Q: What does ML-r²SCAN give for a (11-26)-oriented surface of rhombohedral ZnPt3O8 (R-3m, #166)?
A: The work function φ is 6.53 eV.